Estimates, from a fitted model

# ML-estimated average atomic volume [Å³]; ML-estimated shear modulus [GPa]; ML-estimated thermal conductivity [W/mK]; ML-estimated linear thermal expansion coefficient [10⁻⁶/K]
MnBa6O8 (No. 225): 18.71 39.6 1.3 13
BaCdAl4O8: 13.55 45.8 2.5 6.2
Im-3m O0.05S0.95: 26.1 5.6 1.8 28
Cs3CeCr3O12: 19.16 13.0 1.5 19
Cs2AgGdCl6: 30.9 10.6 0.52 25
ordered C2Rb0.5K0.5BrO2: 19.92 7.5 1.6 33
Sm3Ga4Sn13: 24.7 24.6 16 17
Sm2N5: 13.81 53 5.5 14
K2LaAg3Se4: 26.4 17.2 0.59 21
La9Pr3SiAg2S21: 23.2 32.6 0.8 12
C14H18F2GeBr4N2: 12.37 4.00 1.7 30
K2WO2F4: 15.75 14.4 1.1 30
Ba0.1Ca0.9S: 24.1 39.4 6.3 14
Ag3As: 17.70 23.0 21 22
CsHoO2: 18.36 46.1 2.1 13
Sr4LaSe(BSe3)3: 26.1 17.5 0.71 14